ML estimates for possibly hypothetical materials (not first-principles results).

Q: What does ML-DFT (r2SCAN) give for Ti2Sn3O10 in P-421m?
A: The mean electron effective mass is 1.80 m_e.

Task: estimate the ML-r2SCAN+rVV10 result for C11H10MnO3 in P21/m.
Answer: mean electron effective mass 4.6 m_e

Task: estimate the ML-r2SCAN+rVV10 result for SrSe3 in P21212.
Answer: mean electron effective mass 0.48 m_e

Task: estimate the ML-DFT (r2SCAN) result for Na6CdF8 in Fm-3m.
Answer: mean electron effective mass 0.63 m_e